amorphous Ta0.9Al0.1O2.4 on a Ge7Sn substrate by ML-r2SCAN with hybrid band edges (remark: a learned potential made the glass; this method failed a lab check) => ΔEc (Ta0.9Al0.1O2.4 relative to Ge7Sn) 2.02 eV
amorphous Zr0.9Er0.1O1.95 on a GaN substrate by ML-r2SCAN with hybrid band edges (remark: a learned potential made the glass; this method failed a lab check; 4f levels left out) => ΔEc (Zr0.9Er0.1O1.95 relative to GaN) 1.33 eV
amorphous Zn0.9Hf0.1O0.67N0.29 on a SiGe3 substrate by ML-r2SCAN with hybrid band edges (remark: a learned potential made the glass; this method failed a lab check) => ΔEc (Zn0.9Hf0.1O0.67N0.29 relative to SiGe3) -0.04 eV
amorphous Nb0.8Hf0.2O2.06N0.23 on a GaSb substrate by ML-r2SCAN with hybrid band edges (remark: a learned potential made the glass; this method failed a lab check) => ΔEc (Nb0.8Hf0.2O2.06N0.23 relative to GaSb) 0.71 eV
amorphous Y0.7Tb0.3O1.5 on a 4H-SiC substrate by ML-r2SCAN with hybrid band edges (remark: a learned potential made the glass; this method failed a lab check; 4f levels left out) => ΔEc (Y0.7Tb0.3O1.5 relative to 4H-SiC) -0.18 eV
amorphous Hf0.4Ti0.6O2 on a 1L-WS2 substrate by ML-r2SCAN with hybrid band edges (remark: a learned potential made the glass; this method failed a lab check) => ΔEc (Ti0.6Hf0.4O2 relative to WS2) 0.50 eV
amorphous Zr0.9Ba0.1O1.9 on a Si substrate by ML-r2SCAN with hybrid band edges (remark: a learned potential made the glass; this method failed a lab check) => ΔEc (Zr0.9Ba0.1O1.9 relative to Si) 1.27 eV
amorphous Al0.7Tb0.3O0.6N0.6 on a GaN substrate by ML-r2SCAN with hybrid band edges (remark: a learned potential made the glass; this method failed a lab check; 4f levels left out) => ΔEc (Al0.7Tb0.3O0.6N0.6 relative to GaN) 1.27 eV
amorphous AlN0.27O1.09 on an InP substrate by ML-r2SCAN with hybrid band edges (remark: a learned potential made the glass; this method failed a lab check) => ΔEc (Al1O1.09N0.27 relative to InP) 2.55 eV
amorphous Y0.6Si0.4O1.7 on a Ge substrate by ML-r2SCAN with hybrid band edges (remark: a learned potential made the glass; this method failed a lab check) => ΔEc (Y0.6Si0.4O1.7 relative to Ge) 3.23 eV
amorphous Si0.8Sc0.2O1.38N0.35 on a GaN substrate by ML-r2SCAN with hybrid band edges (remark: a learned potential made the glass; this method failed a lab check) => ΔEc (Si0.8Sc0.2O1.38N0.35 relative to GaN) 3.21 eV
amorphous Ga0.6Y0.4O1.5 on a 4H-SiC substrate by ML-r2SCAN with hybrid band edges (remark: a learned potential made the glass; this method failed a lab check) => ΔEc (Ga0.6Y0.4O1.5 relative to 4H-SiC) -0.41 eV
amorphous Ga0.9Sc0.1O0.91P0.39 on GaN by ML-r2SCAN with hybrid band edges (remark: a learned potential made the glass; this method failed a lab check) => ΔEc (Ga0.9Sc0.1O0.91P0.39 relative to GaN) 0.71 eV
amorphous Ti0.8Mg0.2O1.54N0.17 on a GaSb substrate by ML-r2SCAN with hybrid band edges (remark: a learned potential made the glass; this method failed a lab check) => ΔEc (Ti0.8Mg0.2O1.54N0.17 relative to GaSb) 0.81 eV
amorphous La0.8Sc0.2O1.5 on a SiGe3 substrate by ML-r2SCAN with hybrid band edges (remark: a learned potential made the glass; this method failed a lab check) => ΔEc (La0.8Sc0.2O1.5 relative to SiGe3) 2.51 eV
amorphous Ge0.8Si0.2S1.22N0.52 on SiGe by ML-r2SCAN with hybrid band edges (remark: a learned potential made the glass; this method failed a lab check) => ΔEc (Ge0.8Si0.2S1.22N0.52 relative to SiGe) 1.33 eV
amorphous Lu0.8Ta0.2O1.7 on a 4H-SiC substrate by ML-r2SCAN with hybrid band edges (remark: a learned potential made the glass; this method failed a lab check) => ΔEc (Lu0.8Ta0.2O1.7 relative to 4H-SiC) 0.33 eV
amorphous Al0.8Nd0.2O1.5 on a Si3Ge substrate by ML-r2SCAN with hybrid band edges (remark: a learned potential made the glass; this method failed a lab check; 4f levels left out) => ΔEc (Al0.8Nd0.2O1.5 relative to Si3Ge) 2.02 eV
amorphous Zr0.6Dy0.4O1.8 on GaN by ML-r2SCAN with hybrid band edges (remark: a learned potential made the glass; this method failed a lab check; 4f levels left out) => ΔEc (Zr0.6Dy0.4O1.8 relative to GaN) 1.44 eV
amorphous Pr0.8Nd0.2O1.5 on monolayer WS2 by ML-r2SCAN with hybrid band edges (remark: a learned potential made the glass; this method failed a lab check; 4f levels left out) => ΔEc (Pr0.8Nd0.2O1.5 relative to WS2) 3.21 eV
amorphous Hf0.7Ta0.3O1.31N0.56 on an InGaAs2 substrate by ML-r2SCAN with hybrid band edges (remark: a learned potential made the glass; this method failed a lab check) => ΔEc (Hf0.7Ta0.3O1.31N0.56 relative to InGaAs2) 1.86 eV
amorphous Hf0.8Al0.2O1.38N0.35 on a 1L-WSe2 substrate by ML-r2SCAN with hybrid band edges (remark: a learned potential made the glass; this method failed a lab check) => ΔEc (Hf0.8Al0.2O1.38N0.35 relative to WSe2) 1.36 eV
amorphous SrTiO3 on a GaN substrate by ML-r2SCAN with hybrid band edges (remark: a learned potential made the glass; this method failed a lab check) => ΔEc (SrTiO3 relative to GaN) 1.69 eV
amorphous Ga0.8La0.2O1.5 on a 1L-MoTe2 substrate by ML-r2SCAN with hybrid band edges (remark: a learned potential made the glass; this method failed a lab check) => ΔEc (Ga0.8La0.2O1.5 relative to MoTe2) 0.58 eV